Rough figures, taken from calculations and perturbed at random.

According to approximate r2SCAN, the segregation energy (from the interior of GaSb) for an interstitial hydrogen atom at the interface of InAs grown on (001)-oriented GaSb (incorporated dose: 1.33x10^14 at/cm2) equals about -0.11 eV.
The short answer is that the approximate r2SCAN segregation energy (from the interior of Al0.5Ga0.5As) for a substitutional B impurity (Al or Ga site) at the Al0.5Ga0.5As/GaAs(001) interface (incorporated dose: 0.78x10^14 at/cm2) is about -0.1 eV.
When B in place of Al, Ga or In at the interface of In0.5Al0.5P on In0.5Ga0.5P(001) (1.55×10¹⁴ per cm²) is treated with approximate HSE06, the segregation energy (from the interior of In0.5Al0.5P) is -0.07 eV.
Using approximate r2SCAN, we find that the segregation energy (from the interior of Si) for Ge_Si at the GaP/Si(001) heterointerface (incorporated dose: 0.84x10^14 at/cm2) is 0.02 eV.
System: N in place of As or P at the interface of In0.5Ga0.5As on InP(001) (0.72×10¹⁴ per cm²); functional: approximate r2SCAN; segregation energy (from the interior of In0.5Ga0.5As): -0.09 eV.
Question: For B_Ge at the GaAs/Ge(001) heterointerface (incorporated dose: 0.78x10^14 at/cm2), what is the segregation energy (from the interior of Ge) in approximate r2SCAN? Answer: about -0.1 eV.
The table lists the approximate r2SCAN segregation energy (from the interior of Ge) for Zn in place of Ge or Si at the interface of Ge on Si(110) (0.8×10¹⁴ per cm²) as about 0.07 eV.
[approximate HSE06] The segregation energy (from the interior of Ge) for a substitutional Al impurity (Ge or Si site) at the Ge-on-Si(111) interface (incorporated dose: 1.95x10^14 at/cm2) is 0.1 eV.
Checked the approximate HSE06 segregation energy (from the interior of In0.5Al0.5As) for a substitutional Bi impurity (As or P site) at the In0.5Al0.5As/InP(001) interface (incorporated dose: 1.43x10^14 at/cm2) and got -0.06 eV.
In the case of C in place of Ge or Si at the interface of Ge on Si(110) (0.8×10¹⁴ per cm²), the segregation energy (from the interior of Ge) from approximate r2SCAN is about -0.28 eV.
With approximate HSE06, the segregation energy (from the interior of GaAs) for the Al0.25Ga0.75As/GaAs(001) heterostructure with an interfacial As atom replaced by O (incorporated dose: 1.56x10^14 at/cm2) is about -0.47 eV.
With approximate r2SCAN, the segregation energy (from the interior of GaAs) for a substitutional Zn impurity (Al or Ga site) at the AlAs/GaAs(001) interface (incorporated dose: 0.78x10^14 at/cm2) is about 0.0 eV.
The approximate HSE06 result for the segregation energy (from the interior of GaN) of an interstitial fluorine atom at the interface of AlN grown on (0001)-oriented GaN (incorporated dose: 2.85x10^14 at/cm2) is -0.5 eV.
Note on Tl in place of Ge at the interface of GaAs on Ge(110) (1.46×10¹⁴ per cm²): segregation energy (from the interior of Ge) with approximate HSE06 is -0.17 eV.
Entry for a substitutional Sb impurity (As or P site) at the In0.5Al0.5As/InP(001) interface (incorporated dose: 1.43x10^14 at/cm2): approximate HSE06 segregation energy (from the interior of In0.5Al0.5As) = about -0.1 eV.
With approximate r2SCAN, the segregation energy (from the interior of In0.5Ga0.5P) for a substitutional Sc impurity (Ga or In site) at the In0.5Ga0.5P/GaAs(001) interface (incorporated dose: 1.56x10^14 at/cm2) is about 0.16 eV.
The segregation energy (from the interior of Si0.75Ge0.25) that approximate r2SCAN assigns to Pb_Ge or Pb_Si at the Si0.75Ge0.25/Si(001) interface (incorporated dose: 1.69x10^14 at/cm2) (remark: the alloy is an ordered stand-in) is about 0.00 eV.
Our approximate r2SCAN estimate of the segregation energy (from the interior of In0.5Al0.5P) for Sc in place of Al, Ga or In at the interface of In0.5Al0.5P on In0.5Ga0.5P(001) (1.55×10¹⁴ per cm²) is about 0.0 eV.
